SrSb2O4 (P42/mbc) / ML-r2SCAN / predicted minimum direct energy gap 3.09 eV
monoclinic Te2S3 (C2) / ML-HSE06 / index of refraction 2.99
monoclinic InGdAs2 (P21/c) / ML-r2SCAN+rVV10 / mean vibrational frequency 130 cm^-1
monoclinic Zr21Ta15Cr21Ge7Ir2 (C2) / ML-r2SCAN / mass per unit volume 9.7 g/cm³
melt-quenched amorphous La4Se83W13 / ML-r2SCAN+rVV10 (remark: a learned potential made the glass) / average number of nearest neighbors per atom 3.0
monoclinic ThTa2S6 (C2/m) / ML-r2SCAN+rVV10 / Poisson ratio 0.265
cubic HfZrCuNi (F-43m) / ML-r2SCAN / root-mean-square Fermi velocity 3.89 ×10⁵ m/s
orthorhombic BeZn3O4 (Pmn21), evaluated at temperature T = 300 K / ML-r2SCAN / volumetric heat capacity at constant volume 2.95 MJ/(m³ K)
trigonal Mn16Nb3Ag4W (P-3m1) / ML-r2SCAN / E_coh (SOC) 3.70 eV per atom
La7Yb4CeRu4C4 (Cm) / ML-r2SCAN / DOS at the Fermi level 0.87 per eV per atom
orthorhombic Ba2NpS4 (Pbam) / ML-r2SCAN+rVV10 shifted to the HSE06 gap / lowest photon energy with direct absorption coefficient α_dir ≥ 1 μm⁻¹ 2.62 eV
Zr4TaGa3Cu2Pt2 (P2) / ML-r2SCAN / density of states at the Fermi energy including spin-orbit interaction 0.512 per eV per atom
tetragonal Ni3MnN5 (I4/mcm) / ML-r2SCAN / DOS at the Fermi level 0.355 per eV per atom
cubic LaMgAgZn (F-43m) / ML-r2SCAN / second-order elastic constant C11 85 GPa
cubic Sr6GeO8 (Fm-3m) / ML-r2SCAN / mean polar LO phonon energy 58.9 meV
BaPuV2O8 (C2/m) / ML-r2SCAN / splitting between the top valence band and the next same-spin band 0.127 eV